According to ML-r²SCAN, RhPtMo4Ag2 [P-3m1] has a solar absorptance of an opaque sample of 33.6 %.